Rough figures, taken from calculations and perturbed at random

compound & system & theory & remark & energy of the +1/0 transition above the valence band top [eV] \\
\hline
wurtzite GaN & substitutional C on the Ga site as a nearest neighbour of the N vacancy & approximate HSE06 & C_Ga–v_N can rearrange into a lower defect & 3.61 \\